ML estimates for real and hypothetical materials.

Within ML-r2SCAN, the amorphous Al$_{2}$O$_{3}$–TiZn interface, with 2 O/nm² at the interface (remark: a learned potential made the glass) is found to have an unrelaxed work of separation of 2.51 J m⁻².
Within ML-r2SCAN, Pt3Mn on amorphous Al2O3 (remark: a learned potential made the glass) is found to have an unrelaxed work of separation of 1.39 J m⁻².